Neural-network predictions (not first-principles results).

Formula & Symmetry & System & Theory & Result \\
\hline
rhombohedral ordered Cd0.5Zn0.5O & R-3m & - & ML-r²SCAN & elastic constant (C12) 131 GPa \\
Mg2Cd2Ga2Hg4Te8S3 & I-42m & - & ML-r²SCAN & electron Frohlich coupling 0.42 \\
FrLiF2 & C2/c & - & ML-r2SCAN shifted to the HSE06 gap & refractive index at 589 nm (along c) 1.52 \\
orthorhombic trisodium orthovanadate & Pca2_1 & - & ML-HSEsol & predicted least direct gap 5.66 eV \\
orthorhombic KCdScS3 & Cmcm & - & ML-r2SCAN shifted to the HSE06 gap & onset of direct absorption at 10 per μm 3.73 eV \\
tetragonal SrCu2SiSe4 & I-42m & H_i & ML-r2SCAN+rVV10, against HSE06's band edges & defect's deepest level, from the nearer band edge 0.56 eV \\
triclinic ordered Sr0.5Ca0.5Mg2Al2N4 & P-1 & - & ML-r²SCAN & refractive index 2.19 \\
tetragonal Mo4RuOsSi2 & P4mm & - & ML-r²SCAN & longitudinal sound speed 6.51 km/s \\